Wherever a method is named below, the value is a machine-learned estimate of what it would give, not a calculation or measurement. Some random noise has been added.

The ML-hybrid DFT (HSE06) result for the binding energy for neutral defects (positive = bound) of a Cu substitutional on B paired with the vanadium interstitial in c-BN is 5.41 eV.
The ML-hybrid DFT (HSE06) complex binding energy for neutral pair from neutral constituents (energy cost of separating the pair) for Re on Ga's site next to interstitial F in wurtzite GaN (P63mc) is 2.4 eV.
Our ML-hybrid DFT (HSE06) estimate of the complex binding energy for neutral pair from neutral constituents (positive means attraction) for Si_{As}-O_{i} in zincblende aluminium arsenide is about 1.4 eV.
Going by ML-hybrid DFT (HSE06), the pair binding energy (positive means attraction) for neutral pair from neutral constituents for the N_i–N_O complex in tetragonal SnO should be about 0.7 eV.
Note that the ML-hybrid DFT (HSE06) pair binding energy for neutral pair from neutral constituents (positive if bound) for the Ti–Al complex (Ti_i–Al_Ga) in GaSb-I is 0.68 eV.
We consider a palladium atom occupying a calcium lattice site paired with an interstitial hafnium atom in fluorite CaF2, for which the ML-hybrid DFT (HSE06) binding energy of the complex for neutral defects (energy cost of separating the pair) is 5.96 eV.
If you need the complex binding energy (positive means attraction) for neutral pair from neutral constituents for Ge on Al's site next to Se on N's site in wurtzite AlN (P63mc), ML-hybrid DFT (HSE06) gives 0.8 eV.
For Sr on Sc's site next to interstitial Pd in cubic Sc2O3 (Ia-3), the ML-hybrid DFT (HSE06) pair binding energy (energy released on pairing) for neutral pair from neutral constituents is 4.6 eV.
For an Ag<sub>i</sub>-C<sub>i</sub> pair in rutile GeO<sub>2</sub> (P4<sub>2</sub>/mnm), ML-hybrid DFT (HSE06) gives the pair binding energy (isolated defects minus complex) for neutral defects as 1.6 eV.
ML-hybrid DFT (HSE06) | the first-neighbour pair formed by Hf substituting for W and Sb on the S sublattice in single-layer WS$_{2}$ | pair dissociation energy (energy needed to split the neutral pair into isolated neutral defects) | 0.8 eV
Density functional theory with ML-hybrid DFT (HSE06) puts the complex binding energy for neutral defects (positive means attraction) for a Co interstitial next to a Cl substitutional on O in wurtzite ZnO at about -0.4 eV.
